ML-r²SCAN+rVV10 predicts that a MgB2(10-10)/hexagonal C(0001) stack has a shortest nearest-neighbor distance across the interface of 2.7 Å.

ML-DFT (r2SCAN) gives CdTcO4Cl (C2/m) an energy offset between the first and second valence bands of 0.03 eV.